Neural-network predictions for materials that may not exist (not calculations)

amorphous Ge20Sb8Te49S23 by ML-r²SCAN with HSE06's shift (remark: a learned potential made the glass; this method failed a lab check) → estimated E_Tauc 0.81 eV
HfTi3Ga2P2 [P3m1] by ML-DFT-r2SCAN → bulk modulus B_0 129 GPa